Machine-learning estimates, not calculations

alpha-quartz SiO2 (P3221), S at a site normally held by O in the first coordination shell of the Nb-on-Si substitution / surrogate HSE06 / energy gain upon Nb_Si(0) + S_O(0) → Nb_Si–S_O(0) 0.65 eV
Hf0.5Zr0.5O2 in hafnia's polar orthorhombic form, with Hf and Zr in alternate (001) planes, nearest-neighbour configuration of the V_Zr defect and the P_Zr substitutional defect / surrogate HSE06 / equilibrium binding energy at the host's own trapped hole's level 0.68 eV
zinc-blende AlAs (F-43m), nearest-neighbor pair of a Zr_Al substitution and a F atom occupying an As site / ML-estimated HSE06 / association energy for F_As(+1) + Zr_Al(+1) → F_As–Zr_Al(+2) 0.42 eV
θ-Al2O3 (C2/m), La on Al's site next to interstitial Mn / ML-HSE06 / binding energy of the +2 complex 0.22 eV